Estimated by a model fitted to DFT

ceria (cerium dioxide) (Fm-3m, cubic), Se_O-Ni_i by ML-estimated HSE06 (remark: shallow levels aren't counted) -> transition level above valence band (+4/+2) 1.14 eV
AlN (aluminum nitride), Ti_Al-H_i by ML-predicted HSE06 (remark: shallow levels aren't counted) -> transition level above valence band (+2/0) 2.3 eV